Estimated by a model fitted to DFT

| formula | space group | case | method | result |
|---|---|---|---|---|
| 2H-WSe2 | P63/mmc | vacancy of Se next to interstitial Li | ML-HSE | E_bind (positive = bound) for (V(Se)-Li(i))• formed from V(Se)× + Li(i)• 0.3 eV |
| hexagonal La2O3 | - | vanadium interstitial neighboring an As-on-O substitution | ML-HSE | E_bind (positive = bound) for neutral pair from neutral constituents 2.34 eV |
| 4H-SiC | P63mc | Mn interstitial neighboring a Pd-on-C substitution | ML-HSE | E_bind (positive = bound) for (Pd(C)-Mn(i))• formed from Pd(C)× + Mn(i)• 1.74 eV |
| ordered Hf0.5Zr0.5O2 | Pc | Li-on-Hf substitution neighboring a Cd-on-Zr substitution, ordered arrangement of the alloy atoms | ML-predicted HSE | E_bind (positive = bound) for (Cd(Zr)-Li(Hf))′′ formed from Cd(Zr)′′ + Li(Hf)× 0.83 eV |
| monoclinic ZrO2 | P21/c | Hf-on-Zr substitution neighboring a B-on-Zr substitution | ML-estimated HSE | E_bind (positive = bound) for (B(Zr)-Hf(Zr))′′ formed from B(Zr)′′ + Hf(Zr)× 0.06 eV |
| anatase TiO2 | I41/amd | In on Ti's site next to Y on Ti's site | estimated HSE | E_bind (positive = bound) for (In(Ti)-Y(Ti))• formed from In(Ti)× + Y(Ti)• 0.35 eV |
| cubic BAs | - | Si-on-B substitution neighboring a F-on-As substitution | surrogate HSE | E_bind (positive = bound) for Fermi energy at mid-gap 1.32 eV |
| rhombohedral LaAlO3 | - | Hf-on-Al substitution neighboring an Ag-on-Al substitution | surrogate HSE | E_bind (positive = bound) for (Ag(Al)-Hf(Al))′ formed from Ag(Al)′′ + Hf(Al)• 0.42 eV |
| wurtzite AlN | P63mc | Ta-on-Al substitution neighboring a Be-on-Al substitution | ML-predicted HSE | E_bind (positive = bound) for Fermi energy at the conduction band edge -0.02 eV |
| diamond cubic Si | Fd-3m | Au on Si's site next to Na on Si's site | estimated HSE | E_bind (positive = bound) for (Au(Si)-Na(Si))• formed from Au(Si)× + Na(Si)• 2.04 eV |
| rutile SnO2 | - | Lu-on-Sn substitution neighboring a Be-on-Sn substitution | surrogate HSE | E_bind (positive = bound) for (Be(Sn)-Lu(Sn))′′ formed from Be(Sn)′ + Lu(Sn)′ 0.3 eV |
| α-Al2O3 | R-3c | O self-interstitial neighboring a Be-on-Al substitution | ML-estimated HSE | E_bind (positive = bound) for (Be(Al)-O(i))′′′ formed from Be(Al)′ + O(i)′′ -0.44 eV |
| low quartz (SiO2) | - | Cr interstitial neighboring a Cr interstitial | ML-predicted HSE | E_bind (positive = bound) for (Cr(i)-Cr(i))••• formed from Cr(i)• + Cr(i)•• -1.27 eV |
| cubic ZnS | - | C interstitial neighboring a Sn-on-Zn substitution | surrogate HSE | E_bind (positive = bound) for (Sn(Zn)-C(i))• formed from Sn(Zn)• + C(i)× 1.28 eV |
| wurtzite ZnO | P63mc | Be-on-Zn substitution neighboring a B-on-Zn substitution | surrogate HSE | E_bind (positive = bound) for neutral pair from neutral constituents 0.03 eV |
| β-Si3N4 | - | Ta-on-Si substitution neighboring a C-on-Si substitution | surrogate HSE | E_bind (positive = bound) for (C(Si)-Ta(Si))•• formed from C(Si)• + Ta(Si)• 0.27 eV |